compound, symmetry, system, theory, remark, result
BCl2KO3Zn2, "R32, #155", "F_O, defect formation energy minimized over growth conditions", ML-r²SCAN with HSE06 band edges, further charges may be stable, formation energy with Fermi level in mid gap 0.92 eV
RhGa–AlGaAs2(110) interface, -, -, ML-r2SCAN, -, interface energy 0.94 J/m²
InAs0.9375Sb0.0625/In0.5Ga0.5As0.375Sb0.625 on Ge(001), -, -, ML-HSE06 with spin–orbit coupling, this method failed a lab check, electron barrier from the first layer into the second 0.48 eV
CaF4Mg, "P4/nbm, #125", -, ML-r2SCAN, -, electronic permittivity by r2SCAN 2.10
Pmmn CuTe(001) on Pn-3m Cu2O(111), -, -, ML-r²SCAN+rVV10, this method failed a lab check, work of separation 0.68 J/m²
Pnma Ca2Si(100) on Ia-3 In2O3(100), -, -, ML-r²SCAN+rVV10 with HSE06 band edges, -, valence offset (film less substrate) 3.29 eV
ordered Mg0.5Cd0.5S, "P-1, #2", -, ML-HSE06, -, energy of formation -1.12 eV/atom
Ti, "Im-3m, #229", dilute In impurity, ML-r2SCAN, -, heat of solution from its element -0.79 eV
Ca4CuP3, P63/mmc, -, ML-r2SCAN, -, mean electron mass 0.96 m_e
(100) B4Cr2Mn2Si surface, "Immm, #71", -, ML-r2SCAN, -, surface energy 2.54 J/m2
Zr3SiO8, I-42m, at 300 K, ML-r2SCAN, -, isotopically pure lattice thermal conductivity 5.2 W/(m K)
cubic C(100)/BaSe3(001), -, -, ML-r²SCAN+rVV10 with HSE06 band edges, -, valence offset (film less substrate) -0.31 eV
GdGaO3(001) with a ScPd3(111) overlayer, -, -, ML-r²SCAN+rVV10 with HSE06 band edges, this method failed a lab check; 4f levels left out, electron barrier 2.37 eV
(121) Br2SeTeY2 surface, "P-1, #2", -, ML-r²SCAN+rVV10, -, ionization energy 5.98 eV
Si2VZr2, "Cmmm, #65", "diffusion of interstitial vanadium, path: the easiest", ML-r²SCAN on a learned potential's paths, -, migration barrier 0.72 eV
NiGa2O4, P1, -, ML-r²SCAN+rVV10, -, shear modulus 85 GPa
amorphous Ga0.6Si0.4O1.46N0.16/InGaP2 heterojunction, -, -, ML-r²SCAN with hybrid band edges, a learned potential made the glass; this method failed a lab check, electron barrier 1.19 eV
ScSe8Sr6, "C2/m, #12", -, ML-r²SCAN+rVV10, -, plasma frequency 1.32 eV
amorphous Ag32Ge48Te20, -, -, ML-r²SCAN+rVV10, a learned potential made the glass, Young's modulus 50.0 GPa
Sc9Cu2Os2Au5, Pm-3m, -, ML-r2SCAN, -, phonon-limited resistivity at 300 K 26.8 μΩ cm
OsZr electrode on amorphous ZrO2, -, -, ML-r2SCAN, a learned potential made the glass; this method failed a lab check, effective work function 3.75 eV
YNi3–Ge(001) interface, -, -, ML-r²SCAN with HSE06 band edges, this method failed a lab check, electron barrier 0.29 eV
Bi3In electrode on amorphous ZrO2, -, -, ML-r2SCAN, a learned potential made the glass; this method failed a lab check, effective work function 4.21 eV
(011) C16H14N2O3S2 surface, "P-1, #2", -, ML-r²SCAN+rVV10, -, ionization energy 5.30 eV